According to ML-r2SCAN+rVV10, Hf<sub>3</sub>Mn<sub>2</sub>VCrSe<sub>11</sub> in Cmc2<sub>1</sub> has an interband ε2 (1 eV) of 3.88.